Estimates, from a fitted model

Columns: ML-estimated shear modulus [GPa]; ML-estimated Debye temperature θ_D [kelvins]
CuCdInS₀.₇₄Se₂.₂₆ (space group F4̄3m): 20 205
Ba₀.₄₂Ni₄Sb₈.₇₂Sn₃.₂₈ (space group Im3̄): 43 260
B₂Rh₅: 90 378
CdSm₂Ge₂: 50 291
Dy₅B₂Pt₆: 46 224
Zr₀.₄Ti₀.₆: 37 309
GaMn₂B₂: 90 564
PdAgFeCl₈: 10 186
GaV₂C: 120 592
CaCl₃: 8 204
V2Au5: 45 202
TmP: 66 345
SbPtRh₂: 63 261
DyKS₂O₈: 25 352
Mn₀.₁Hf₀.₉O₂: 100 463
Sc₃SbO₆: 59 496
SnK₃Br₅: 6.8 144
Co2.44MnGa0.56: 77 409
Cr₁.₈Ga₀.₂O₃: 110 680
Y₂Al: 30 292
TmO: 90 352
V₄Ni₃KH₈NO₁₆: 30 433
HgCs₃BS₄: 7.3 128
BaBPPd₄: 41 245
Co0.75Au0.25: 64 319
SrMnSi2O6: 54 505
InCr₂C: 79 440
Pb₀.₉₈Mn₀.₀₂O: 17 168
Ag₈Ge: 25 203
Sn0.83Ni4Sb11.17: 42 256
Ti₂BS: 110 651
Cu2Ga0.06Ge0.94Se3: 22 240